A fitted model's guesses for materials that may not exist (not calculations)

## Ag₂Cl₈SrZr [I4̄, No. 82]
ML-hybrid DFT (HSE06) results
high-frequency dielectric constant ε∞: 3.50

## Hf₄ZnZr [P4/mmm, No. 123], V_Zr⁰, Zr-rich
ML-DFT (r2SCAN) results
defect formation enthalpy ΔHf: 2.23 eV

## NiSb₂Zr₂ (112̄2) [P6̄m2, No. 187]
ML-DFT (r2SCAN) results
γ_surf: 1.15 J/m2

## TcMoO₄·H₂O [C2/c, No. 15]
ML-r2SCAN+U results
estimated band gap Eg: 1.03 eV